Properties predicted by machine learning for possibly hypothetical materials

We ran ML-r²SCAN on HfTi7O16 (space group P21/m, monoclinic) and found that its volumetric mass density is 5.11 g/cm^3.

We ran ML-r²SCAN on Mo0.64Ta0.25Co0.11 glass (remark: a learned potential made the glass) and found that its average atomic coordination is 12.9.